Neural-network predictions for known or invented materials (not first-principles results).

Calculations on orthorhombic Sn3CrFr8F24 in Fmmm with ML-r2SCAN+U and HSE06 yield a sum of IR intensities of 5929 km/mol.

Calculations on orthorhombic GaYBa2Te5 in Cmc21 with ML-r2SCAN+rVV10 and r2SCAN yield a sum of IR intensities of 1795 km/mol.